Machine-learning estimates, not calculations

With estimated DFT-HSE06, we obtain for the (As_O + Cl_O) complex in baddeleyite (O2Zr) a binding energy (positive if they attract) (As_O(+7) + Cl_O(+1) → As_O–Cl_O(+8)) of -0.4 eV.
Calculations on the (Re_Si + H_i) complex in 4H-CSi (space group No. 186) with estimated DFT-HSE06 yield a binding energy (positive if they attract) (Re_Si(0) + H_i(-1) → Re_Si–H_i(-1)) of 1.07 eV.
With ML-estimated DFT-HSE06, we obtain for the (Cd_Al + Sn_Al) complex in alpha-Al2O3 a binding energy (positive if they attract) (Cd_Al(+1) + Sn_Al(+1) → Cd_Al–Sn_Al(+2)) of -0.27 eV.
Calculations on the (K_Hf + Li_i) complex in monoclinic HfO2 (space group No. 14) with estimated DFT-HSE06 yield a binding energy (positive if they attract) (K_Hf(+1) + Li_i(+1) → K_Hf–Li_i(+2)) of 0.14 eV.
Calculations on N migration by the interstitial mechanism in GaP (space group F-43m) (zinc-blende, charge -2) with surrogate DFT-r2SCAN yield a migration barrier of 1.34 eV.
Calculations on the (I_N + Sc_Si) complex in sinoite (N2OSi2) with ML-predicted DFT-HSE06 yield a binding energy (positive if they attract) (I_N(+2) + Sc_Si(-1) → I_N–Sc_Si(+1)) of 2.24 eV.
Calculations on the (Ag_Si + Pt_Si) complex in Si-I with ML-predicted DFT-HSE06 yield a binding energy (positive if they attract) (Ag_Si(0) + Pt_Si(0) → Ag_Si–Pt_Si(0)) of 1.54 eV.
Calculations on the (Be_Hf + Sn_Si) complex in hafnon (HfO4Si) with estimated DFT-HSE06 (remark: shallow levels aren't counted) yield a transition level above valence band (-2/-4) of 6.34 eV.
Calculations on Ba on B's site next to interstitial N in BN (space group F-43m) with ML-predicted DFT-HSE06 (remark: shallow levels aren't counted) yield a transition level below conduction band (0/-1) of 2.31 eV.
With ML-predicted DFT-HSE06, we obtain for the complex formed by substitutional Sn and substitutional vanadium in cubic diamond (C) a binding energy (positive if they attract) (Fermi level at the conduction band's bottom) of 0.11 eV.
Calculations on Ge on Ga's site next to interstitial Co in wurtzite GaN (space group P63mc) with surrogate DFT-HSE06 yield a binding energy (positive if they attract) (Ge_Ga(+1) + Co_i(+2) → Ge_Ga–Co_i(+3)) of -1.15 eV.
With ML-predicted DFT-HSE06, we obtain for the (Nb_Zn + Y_In) complex in indium gallium zinc oxide InGaZnO4 (space group No. 10) (modeled as an ordered alloy) a binding energy (positive if they attract) (Nb_Zn(+2) + Y_In(0) → Nb_Zn–Y_In(+2)) of 0.13 eV.
Calculations on Pd interstitial migration in bixbyite In2O3 (singly positive) with ML-predicted DFT-HSE06 yield a migration barrier of 0.64 eV.
Calculations on the (Al_Ga + N_O) complex in β-Ga2O3 with ML-predicted DFT-HSE06 (remark: shallow levels aren't counted) yield a transition level above valence band (+3/+2) of 0.88 eV.
With surrogate DFT-HSE06, we obtain for the (Na_Mo + H_i) complex in 2H-MoS2 a binding energy (positive if they attract) (between neutral defects) of 2.26 eV.
Calculations on selenium incorporated on the oxygen sublattice neighboring copper incorporated on the cerium sublattice in ceria (CeO2) with surrogate DFT-HSE06 yield a binding energy (positive if they attract) (Cu_Ce(+1) + Se_O(+6) → Cu_Ce–Se_O(+7)) of 2.59 eV.